Surrogate-model predictions

surrogate HSE06 gives the Zr_Al–Fe_Al complex in α-Al2O3 a pairing energy for Fermi level in the middle of the gap (positive means attraction) of 0.82 eV.
surrogate HSE06 gives Ca on Si's site next to Se on O's site in α-quartz SiO2 (P3221) (remark: shallow levels aren't counted) a double acceptor level (-1/-2) below E_c of 3 eV.
estimated HSE06 gives the Mn_Al–Al_N complex in w-AlN a pairing energy for Al_N^{••} + Mn_Al′ -> (Al_N-Mn_Al)^{•} (positive means attraction) of 2.96 eV.
ML-estimated r2SCAN predicts that Ge migration by the interstitial mechanism in SnO2 (P42/mnm) (rutile, charge +2) has a migration barrier of 1 eV.
ML-estimated HSE06 gives the Y_Sc–Al_Sc complex in cubic Sc2O3 (#206) a pairing energy for neutral pair from neutral constituents (positive means attraction) of 0.2 eV.
ML-estimated HSE06 predicts that Mn diffusing interstitially in orthorhombic Si2N2O (#36) (triply positive) has a migration barrier of 0.65 eV.
surrogate r2SCAN predicts that In migration by the interstitial mechanism in SiC (F-43m) (3C, charge +1) has a migration barrier of 2.33 eV.
ML-HSE06 predicts that the Ni_i–F_i complex in ceria (CeO2) (#225) (remark: shallow levels aren't counted) has a double donor level (+2/+1) above E_v of 0.97 eV.